Machine-learning estimates, not calculations

Task: estimate the surrogate r2SCAN+rVV10 result for Pm-3n W(110) on F-43m TiCoSb(110) (remark: this method failed a lab check: work of separation).
Answer: work of separation W_sep 3.8 J m⁻²

Task: estimate the surrogate r2SCAN+rVV10 result for Fm-3m LaSb(100) on I4/mcm Pt3Ge(112).
Answer: work of separation W_sep 2.1 J m⁻²

Task: estimate the surrogate r2SCAN+rVV10 result for a film of NbRh₃(110) on ZrN(100).
Answer: work of separation W_sep 3.26 J m⁻²

Task: estimate the surrogate r2SCAN+rVV10 result for Ni(111) on InTaO₄(1̄11) (remark: this method failed a lab check: a work of adhesion's change between two substrates).
Answer: work of separation W_sep 1.53 J m⁻²

Q: What does surrogate r2SCAN+rVV10 give for a film of Ga₂AsP(112) [zincblende (110)] on ZnSe(110)?
A: The work of separation W_sep is 1.44 J m⁻².

Task: estimate the surrogate r2SCAN+rVV10 result for Ca(111) on NbSi₂(0001) (remark: this method has passed no lab check, and failed one on pairs that react).
Answer: work of separation W_sep 2.29 J m⁻²

Q: What does surrogate r2SCAN+rVV10 give for a film of Mo₂C(010) on YZn(100)?
A: The work of separation W_sep is 3.71 J m⁻².

Task: estimate the surrogate r2SCAN+rVV10 result for Rh(111) on NbO(110) (remark: this method has passed no lab check, and failed one on pairs that react).
Answer: work of separation W_sep 3.78 J m⁻²

Q: What does surrogate r2SCAN+rVV10 give for Pmmn Cu3Ge(100) on P-31c Ti3O(0001)?
A: The work of separation W_sep is 3.78 J m⁻².

Q: What does surrogate r2SCAN+rVV10 give for a film of InF₃(011̄2) on BiNbO₄(010)?
A: The work of separation W_sep is 0.32 J m⁻².

Task: estimate the surrogate r2SCAN+rVV10 result for a film of Hf₂Si(211) on Na(110).
Answer: work of separation W_sep 1.16 J m⁻²

Q: What does surrogate r2SCAN+rVV10 give for a film of LiTl(111) on HgPo(100)?
A: The work of separation W_sep is 1.29 J m⁻².

Q: What does surrogate r2SCAN+rVV10 give for C2/m TaSb2(10-1) on P-3m1 Ta2C(01-11)?
A: The work of separation W_sep is 1.87 J m⁻².

Task: estimate the surrogate r2SCAN+rVV10 result for a film of ThRh₃(100) on PrHg(110).
Answer: work of separation W_sep 3.69 J m⁻²

Task: estimate the surrogate r2SCAN+rVV10 result for a film of FeF₂(110) on AuBr(001).
Answer: work of separation W_sep 0.24 J m⁻²

Task: estimate the surrogate r2SCAN+rVV10 result for P63/mmc Lu(0001) on P-3m1 Hf2N2S(01-11) (remark: this method failed a lab check: work of separation).
Answer: work of separation W_sep 2.22 J m⁻²

Q: What does surrogate r2SCAN+rVV10 give for Fm-3m CdO(100) on P-6m2 GaSe(0001)?
A: The work of separation W_sep is 0.45 J m⁻².

Task: estimate the surrogate r2SCAN+rVV10 result for a film of MgB₂(101̄1) on W₂B(101).
Answer: work of separation W_sep 3.99 J m⁻²

Q: What does surrogate r2SCAN+rVV10 give for I41/amd Mo2N(001) on I-42d CuInTe2(110) (remark: this method failed a lab check: work of separation)?
A: The work of separation W_sep is 1.76 J m⁻².

Task: estimate the surrogate r2SCAN+rVV10 result for Pm-3m CoAl(110) on P63mc MoN(11-20).
Answer: work of separation W_sep 3.29 J m⁻²

Q: What does surrogate r2SCAN+rVV10 give for a film of TiGa₃(112) on Ti₃B₄(001)?
A: The work of separation W_sep is 2.92 J m⁻².

Q: What does surrogate r2SCAN+rVV10 give for V(110) on YSi(010) (remark: this method has passed no lab check, and failed one on pairs that react)?
A: The work of separation W_sep is 2.63 J m⁻².

Task: estimate the surrogate r2SCAN+rVV10 result for a film of CoSn₂(101) on AlF₃(112̄0) (remark: this method failed a lab check: work of separation).
Answer: work of separation W_sep 0.28 J m⁻²

Q: What does surrogate r2SCAN+rVV10 give for Ba(110) on TaB(101) (CrB structure) (remark: this method has passed no lab check, and failed one on pairs that react)?
A: The work of separation W_sep is 1.75 J m⁻².